Machine-learning estimates, not calculations

Calculations on Tc (0001) with a FeAl6 (111) overlayer with ML-predicted r2SCAN+rVV10 yield an ideal work of separation (W_sep) of 4.15 J/m².
With ML-predicted r2SCAN+rVV10, we obtain for Ba2ZnN2 (110) with a trigonal SiO2 (10-10) overlayer an ideal work of separation (W_sep) of 3.28 J/m².
With ML-predicted r2SCAN+rVV10, we obtain for Zr3Al3C5 (0001) with a V3Sb (111) overlayer an ideal work of separation (W_sep) of 3.39 J/m².
With ML-predicted r2SCAN+rVV10, we obtain for LaPt2 (111) with a Ta (110) overlayer an ideal work of separation (W_sep) of 3.44 J/m².
Calculations on Ta (100) with an In (110) overlayer with ML-predicted r2SCAN+rVV10 yield an ideal work of separation (W_sep) of 3.03 J/m².
Calculations on the Sn (100)/TaSi2 (11−21) interface with ML-predicted r2SCAN+rVV10 (remark: this method has passed no lab check, and failed one on pairs that react) yield a separation work of 1.73 J/m².
With ML-predicted r2SCAN+rVV10, we obtain for Pnma Ni2Si(001) on F-43m BN(100) (remark: this method failed a lab check: work of separation) an ideal work of separation (W_sep) of 3.28 J/m².
With ML-predicted r2SCAN+rVV10, we obtain for LaMg3 (110) with a Cu6Sn5 (001) overlayer an ideal work of separation (W_sep) of 2.12 J/m².
With ML-predicted r2SCAN+rVV10, we obtain for NaInSe2 (11-20) with a Nd2O2S (0001) overlayer an ideal work of separation (W_sep) of 0.66 J/m².
Calculations on AuZn (111) with a HfN (100) overlayer with ML-predicted r2SCAN+rVV10 yield an ideal work of separation (W_sep) of 2.05 J/m².
Calculations on P6/mmm AlB2(0001) on I-42d ZnGeP2(101) with ML-predicted r2SCAN+rVV10 (remark: this method failed a lab check: work of separation) yield an ideal work of separation (W_sep) of 1.54 J/m².
With ML-predicted r2SCAN+rVV10, we obtain for BaWO4 (101) with a RbSmS2 (0001) overlayer an ideal work of separation (W_sep) of 0.62 J/m².
With ML-predicted r2SCAN+rVV10, we obtain for ZnPtF6 (01-12) with a ScB12 (110) overlayer (remark: this method failed a lab check: work of separation) an ideal work of separation (W_sep) of 1.85 J/m².
Calculations on the Pb (001)/InTaO4 (−111) interface with ML-predicted r2SCAN+rVV10 (remark: this method failed a lab check: a work of adhesion's change between two substrates) yield a separation work of 0.48 J/m².
Calculations on MgGeO3 (110) with a TiTc (110) overlayer with ML-predicted r2SCAN+rVV10 (remark: this method failed a lab check: work of separation) yield an ideal work of separation (W_sep) of 1.82 J/m².
Calculations on Mg(0001) on B-ended TaB2(0001) (aluminium diboride structure) with ML-predicted r2SCAN+rVV10 (remark: this method has passed no lab check, and failed one on pairs that react) yield a separation work of 2.72 J/m².